Predictions of a model fitted to DFT (not first-principles results)

Calculations on amorphous In24Sb39Te30Se7 with ML-r²SCAN with HSE06's shift (remark: a learned potential made the glass; this method failed a lab check) yield a predicted Tauc band gap of 0.30 eV.

With ML-HSEsol, we obtain for BaGe16Mg15PSb31 in #1 a predicted bandgap of 0.85 eV.

With an ML model of a dielectric-dependent hybrid + SOC, we obtain for the β-Al0.5Ga1.5O3/β-Al1.25In0.25Ga0.5O3 heterojunction grown on β-AlGaO3(−201) (remark: this method failed a lab check) a conduction band offset Ec(β-Al1.25In0.25Ga0.5O3) − Ec(β-Al0.5Ga1.5O3) of 0.39 eV.

Calculations on amorphous 73.5WO3·24.5HfO2·2Ga2O3 with ML-r²SCAN+rVV10 (remark: a learned potential made the glass) yield a modulus of elasticity in tension of 44.8 GPa.

With ML-r²SCAN+rVV10, we obtain for Ce5Nb9Te9 in P4/nmm a shear elastic modulus of 29.6 GPa.

With an ML model of the study of adsorption in HSE06 (starting from r²SCAN's structures), we obtain for the (001) surface of Mg6ScIn2P3N12 in P-1 a HSE06 adsorption energy of O of 1.62 eV.

Calculations on orthorhombic ScSi(001) on top of orthorhombic Te2SO7(110) with ML-r²SCAN+rVV10 with HSE06 band edges (remark: this method failed a lab check) yield a barrier height ΦBn of 1.94 eV.

Calculations on K2Ti4O9 (potassium tetratitanate) in #2 with ML-r²SCAN+rVV10 yield a shear elastic modulus of 34.6 GPa.